Estimated by a model fitted to DFT

Compound; Case; Method; Remark; E(+1/0) − E_VBM [eV]
monoclinic HfO2; B on Hf's site next to interstitial Fe; ML-HSE06; shallow levels aren't counted; 2.93